Predictions of a model fitted to DFT (not calculations).

Crystal	Functional	Remark	Tensile modulus [GPa]
amorphous Nb0.96Zn0.04O2.44	ML-r2SCAN+rVV10	a learned potential made the glass	65